Approximate values from a learned model for materials that may not exist

Calculations on amorphous 65.9MgO–19.8Y₂O₃–14.4ZrO₂ (mol%) with ML-r2SCAN with HSE06's shift (remark: a learned potential made the glass; this method failed a lab check) yield an estimated band gap energy by the Tauc method of 5.13 eV.

With ML-r2SCAN, we obtain for Hf2MnSrN4 in Cmcm an αV/3 at 300 K of 8.3 ppm/°C.

Calculations on amorphous 63.6HfO₂–13.6Nb₂O₅–22.7ZrO₂ (mol%) with ML-r2SCAN with HSE06's shift (remark: a learned potential made the glass; this method failed a lab check) yield an estimated band gap energy by the Tauc method of 4.40 eV.

Calculations on MgNb2O6 in C2/m (at 300 K) with ML-r2SCAN yield a κ_lat without phonon-isotope scattering of 6.4 W/mK.

Calculations on a dilute Pt impurity in ω-hafnium with ML-r2SCAN yield a solution enthalpy referenced to the pure solute element of -1.02 eV.

Calculations on the (0001) facet of RhTi4Zr in R-3m with ML-r2SCAN yield a surface energy of 2.03 J/m^2.

With ML-r2SCAN+U, we obtain for Ni7Zn8MnCa8O24 in P-1 an estimated electronic band gap of 1.71 eV.

Calculations on Ru2AuYO6 in Pm-3m with ML-r2SCAN yield an estimated electronic band gap of 0.00 eV.

With ML-r2SCAN, we obtain for a-(Ta2O5)0.739(ZnO)0.261 (remark: a learned potential made the glass) a static relative permittivity of 18.8.

Calculations on Pt5SrS8 in C2/m with ML-HSE06 yield an estimated electronic band gap of 0.95 eV.

Calculations on InNH3Cl3 in P-1 with ML-r2SCAN+rVV10 yield an electron effective mass m* of 0.51 mₑ.

With ML-r2SCAN, we obtain for an amorphous SiO2/HfO2 stack with an oxide layer whose cations are 75% protactinium and 25% titanium (remark: a learned potential made the glass; this method failed a lab check; the HfO2 is largely crystalline) a change in threshold voltage of -0.179 V.

Calculations on Ca6Ni7As8Ru in Pmmm with ML-r2SCAN yield a B0 of 92 GPa.

With ML-r2SCAN+rVV10, we obtain for Ga4CoMg in I4/mcm a rigidity modulus of 37.0 GPa.

Calculations on the (110) facet of SnHf11N16 in P-4 with ML-r2SCAN+rVV10 yield a surface energy of 2.02 J/m^2.

Calculations on HfMgBa2Se5 in Cmc21 with ML-r2SCAN+rVV10 (remark: without LO-TO splitting) yield a highest Γ-point phonon frequency of 337 cm^-1.